# Neural-network predictions for materials that may not exist

BaCa$_{2}$Li$_{2}$Sn$_{2}$ in No. 166 | ML-r²SCAN | shear modulus 22.1 GPa
amorphous Al82Hf18 oxide | ML-r²SCAN (remark: a learned potential made the glass) | static relative permittivity 10.4